Approximate values: calculated results with some random noise added.

Note that the approximate r²SCAN Arrhenius activation energy for diffusion for migration of the Al_{Pt}–V_{Pt} pair in Pt is 1.76 eV.
Based on approximate HSE, the binding energy E_b (energy released on pairing) for (Ba_{Hf}-Ca_{Hf}) (q = -2) formed from Ba_{Hf} (q = 0) + Ca_{Hf} (q = -2) for a Ca_{Hf}-Ba_{Hf} pair in monoclinic HfO2 (P21/c) (remark: the host may rearrange around Ba_Hf–Ca_Hf(-2); the host may rearrange around Ba_Hf(0)) is estimated at 0.65 eV.
According to approximate HSE, the interfacial segregation energy relative to bulk Si0.75Ge0.25 for Cl as an interstitial at the interface of Si on Si0.75Ge0.25(001) (1.66×10¹⁴ per cm²) (remark: the alloy is an ordered stand-in) equals about -0.02 eV.
For a Σ3(111) twin boundary in tungsten with sulfur replacing the host atom at the small-volume site in a 2-fold supercell, the mean segregation energy ΔE_seg per point defect expected from approximate r2SCAN (VASP, on a learned potential's structure, cutoff ev: 450, mesh ang: 32, semicore: True) is about -2.33 eV.
When substitutional Sn on Ge or Si sites at the Si0.5Ge0.5/Si(110) interface (1.19×10¹⁴/cm²) (remark: the alloy is an ordered stand-in) is treated with approximate HSE, the site energy when replacing a host atom in the third silicon atomic layer, with the main interface site taken as zero is about 0.01 eV.
Note that the approximate r²SCAN interfacial segregation energy relative to bulk In0.5Al0.5P for Zn substituting for Al, Ga or In at the In0.5Al0.5P/In0.5Ga0.5P(001) interface (1.55×10¹⁴/cm²) is about -0.17 eV.
Within the approximate r2SCAN (VASP, relaxed) approximation, the segregation energy relative to the bulk for P for Si in the film (site 5, with 8 Ti and 1 Ge as neighbours) at a contact of amorphous Ti0.62(Si,Ge)0.38 on Si0.5Ge0.5, sample 1 takes the value -1.5 eV.
The approximate r²SCAN functional places the barrier to migration along the (0 0 1) plane for Si_{i} migration in AlN (q = 0) at 0.57 eV.
The value we adopt for the approximate r²SCAN charge-state transition level (2-/0) referenced to the VBM of a H_{i}-Al_{Si} pair in β-Si3N4 (P63/m) is 3.4 eV.
The approximate r²SCAN Gibbs free energy of grain boundary segregation for Co in W at 900 K is -1.3 eV.
